According to ML-r2SCAN, Bi₃GaSe₂O₁₂ in #9 has an estimated least direct gap slope with log volume of -1.78 eV.